Estimates from a network trained on simulations for possibly hypothetical materials.

- La2Si3O9 (P-42m): ML-r2SCAN+rVV10 predicted bandgap 4.92 eV
- FeAc₂ (Pnma): ML-r2SCAN predicted bandgap 0.00 eV